| compound | symmetry | method | remark | result |
|---|---|---|---|---|
| In0.1875Al0.1875Ga0.625N/In0.0625Al0.1875Ga0.75N on a (0001) AlN substrate | - | ML-HSE06 with spin–orbit coupling | this method failed a lab check | CBO (In0.0625Al0.1875Ga0.75N − In0.1875Al0.1875Ga0.625N) 0.37 eV |
| (104)-oriented Sc2TiRh3 surface | P4/mmm, tetragonal | ML-r2SCAN | - | electron work function 4.02 eV |